Estimates for ideal, clean interfaces

When Ce(111) on Ta3N5(110) (pseudobrookite structure) is calculated with estimated r²SCAN+rVV10 (remark: this method failed its lab check), the reversible work per unit area to separate the interface into two free surfaces is 2.87 J m-2.